Neural-network predictions for real and hypothetical materials (not first-principles results).

ML-r2SCAN meta-GGA run on Ti₂Zr₂Zn₃ (Cmmm) finished: width of hyperbolic range = 0.000 eV